Approximate values from a learned model for materials that may not exist

ML-DFT-r2SCAN run on Ni in Mo at 650 K finished: intergranular segregation free energy = -1.2 eV
ML-DFT-r2SCAN run on Mo with Rh in solid solution (600 K) finished: intergranular segregation free energy = -1.3 eV
ML-DFT-r2SCAN run on Cu with Rh in solid solution (550 K) finished: intergranular segregation free energy = -0.1 eV
ML-DFT-r2SCAN run on La dissolved in Co (hcp) at 900 K finished: intergranular segregation free energy = -1.8 eV
ML-DFT-r2SCAN run on H in Cu at 750 K finished: intergranular segregation free energy = -0.2 eV
ML-DFT-r2SCAN run on Ti with Ga in solid solution (550 K) finished: intergranular segregation free energy = -0.2 eV
ML-DFT-r2SCAN run on Cu with F in solid solution (650 K) finished: intergranular segregation free energy = -0.9 eV
ML-DFT-r2SCAN run on Cd dissolved in Co (hcp) at 750 K finished: intergranular segregation free energy = -0.6 eV